Values estimated by a neural network (not calculations)

At the ML-r2SCAN+rVV10 level, Sn9H8BrNO2 (space group P-1) shows a conduction-band effective mass of 0.53 m₀.
According to ML-r2SCAN+U, MgAlTiO4 (space group P4122) has a conduction-band effective mass of 6.9 m₀.
At the ML-r2SCAN+rVV10 level, BaSe3 (space group Pc) shows a conduction-band effective mass of 0.56 m₀.
According to ML-r2SCAN, NaLiV2O6 (space group Pnma) has a conduction-band effective mass of 6.7 m₀.